## GaN–a-Al₀.₆Pr₀.₄O₁.₅ interface
ML-r2SCAN with hybrid band edges results
remark: a learned potential made the glass; this method failed a lab check; 4f levels left out
conduction band offset ΔE_c (positive if lower in the semiconductor): 2.1 eV

## single-layer MoS₂–a-Lu₀.₅Si₀.₅O₁.₅N₀.₁₇ interface
ML-r2SCAN with hybrid band edges results
remark: a learned potential made the glass; this method failed a lab check
conduction band offset ΔE_c (positive if lower in the semiconductor): 2.8 eV

## GaN–a-Tm₀.₅Zn₀.₅O₀.₉₁N₀.₂₃ interface
ML-r2SCAN with hybrid band edges results
remark: a learned potential made the glass; this method failed a lab check; 4f levels left out
conduction band offset ΔE_c (positive if lower in the semiconductor): 0.3 eV

## InGaAs₂–a-LaS₁.₀₉N₀.₂₇ interface
ML-r2SCAN with hybrid band edges results
remark: a learned potential made the glass; this method failed a lab check
conduction band offset ΔE_c (positive if lower in the semiconductor): 1.8 eV

## InAs–a-PrYO₃ interface
ML-r2SCAN with hybrid band edges results
remark: a learned potential made the glass; this method failed a lab check; 4f levels left out
conduction band offset ΔE_c (positive if lower in the semiconductor): 3.1 eV

## GaN–a-Zr₀.₇Ga₀.₃O₁.₈₅ interface
ML-r2SCAN with hybrid band edges results
remark: a learned potential made the glass; this method failed a lab check
conduction band offset ΔE_c (positive if lower in the semiconductor): 1.4 eV

## single-layer WSe₂–a-Al₀.₉Sc₀.₁O₁.₅ interface
ML-r2SCAN with hybrid band edges results
remark: a learned potential made the glass; this method failed a lab check
conduction band offset ΔE_c (positive if lower in the semiconductor): 1.5 eV

## GaN–a-Ta₀.₅P₀.₅O₁.₇₁N₀.₁₉ interface
ML-r2SCAN with hybrid band edges results
remark: a learned potential made the glass; this method failed a lab check
conduction band offset ΔE_c (positive if lower in the semiconductor): 1.9 eV